Predictions of a model fitted to DFT for real and hypothetical materials

We ran ML-r2SCAN on c-BN(001) contacted by PtGe and found that its interfacial energy is 4.64 J m-2.
We ran ML-r2SCAN on orthorhombic Au5Co13Ge2 (Cmmm) and found that its plasma energy is 4.49 eV.